Formula, Space group, Theory, Result
Y7HfGaNiN10, P-1, ML-r2SCAN meta-GGA, maximum ωLO(Γ) 666 1/cm
Y2RhSiGa4, Amm2, ML-r2SCAN meta-GGA, elastic stiffness constant C13 59 GPa